Machine-learning estimates, not calculations

Cl on C's site next to Se on Si's site in 4H-SiC was studied in estimated HSE06, where its association energy for Cl_C(+2) + Se_Si(+1) → Cl_C–Se_Si(+3) equals 1.2 eV.

Within surrogate HSE06, a nearest-neighbor pair of substitutional K on the Hf sublattice and an In atom occupying a Hf site in monoclinic HfO2 [P21/c] (remark: shallow levels aren't counted) is found to have a ε(0/-1) above the valence band maximum of 1.15 eV.

Within surrogate HSE06, substitutional Be on the Ga site directly beside a single W atom replacing Ga in cubic GaAs is found to have a defect-pair binding energy for Be_Ga(-1) + W_Ga(0) → Be_Ga–W_Ga(-1) of 0.05 eV.

Within ML-estimated HSE06, aluminum replacing a cadmium atom paired with a Ni_i interstitial in zinc-blende CdTe is found to have an energy released by the reaction Al_Cd(+1) + Ni_i(0) → Al_Cd–Ni_i(+1) of 0.11 eV.

Within ML-predicted HSE06, vanadium at an interstitial site complexed with a substitutional Ge dopant in elemental silicon is found to have an E<sub>b</sub> ((Ge<sub>Si</sub>–vanadium<sub>i</sub>)[+] from Ge<sub>Si</sub>[0] + vanadium<sub>i</sub>[+], positive means attraction) of 0.06 eV.

One Sn atom in place of a host Cu atom immediately neighbouring one Na atom in place of a host Cu atom in cuprite Cu2O was studied in surrogate HSE06, where its binding energy (positive if they attract) (Fermi level at the conduction band's bottom) equals 0.08 eV.

Within estimated HSE06, Hf on Ga's site next to Si on O's site in monoclinic Ga2O3 is found to have a binding energy evaluated at the conduction band's bottom of 0.72 eV.

A complex of an extra Be atom between lattice sites and interstitial Be at nearest-neighbour separation in wurtzite GaN was studied in surrogate HSE06 (remark: shallow levels aren't counted), where its transition level for +4/+2 relative to the VBM equals 2.53 eV.

The Li_Al substitutional defect in the first coordination shell of substitutional N on the O site in sapphire (Al2O3) was studied in surrogate HSE06, where its energy lowering upon pairing, Li_Al(0) + N_O(+3) → Li_Al–N_O(+3) equals 3.85 eV.

F on interstitial sites in charge state +1 in MoS2 [P63/mmc] (bulk 2H) was studied in ML-predicted HSE06, where its migration barrier equals 1.58 eV.

Interstitial Sc, q = +3 in ZrO2 [P42/nmc] (tetragonal) was studied in estimated r2SCAN, where its long-range migration barrier equals 2.44 eV.

The Sc_Ti-W_Ti complex in tetragonal SrTiO3 [I4/mcm] was studied in ML-estimated HSE06 (remark: shallow levels aren't counted), where its location of ε(+1/0) above the valence band edge equals 3 eV.